crystal	space group	method	free-carrier plasma frequency [eV]
BiSc2S3	Immm	ML-DFT (r2SCAN)	4.0
Hf2ZnSn3	Cm	ML-DFT (r2SCAN)	3.6
La3TeRuS	P-3m1	ML-r2SCAN+rVV10	2.4
LiMg6Rh	C2/m	ML-DFT (r2SCAN)	5.2
Fe2Ge3CN4	P-6m2	ML-r2SCAN+rVV10	1.7
Hf4Cu3Sb	I4/mmm	ML-DFT (r2SCAN)	3.0
In2Zr2TiS6	C2/m	ML-DFT (r2SCAN)	1.5
Pt4CuIn4	P-6m2	ML-DFT (r2SCAN)	6.2